# Estimates from a network trained on simulations for materials that may not exist (not simulated directly)

Calculations on LaNbSn in P4/nmm, No. 129 with ML-DFT-r2SCAN yield an Im ε_inter at ħω = 1.25 eV of 19.7.
With ML-DFT-r2SCAN, we obtain for ZrTi2Mg in P4/mmm, No. 123 an Im ε_inter at ħω = 1.25 eV of 37.7.
With ML-r²SCAN+rVV10, we obtain for ordered S0.5Te1.5Ni in C2/m, No. 12 an Im ε_inter at ħω = 1.25 eV of 33.2.
With ML-DFT-r2SCAN, we obtain for Y4Ag2AuGa in R-3m, No. 166 an Im ε_inter at ħω = 1.25 eV of 14.8.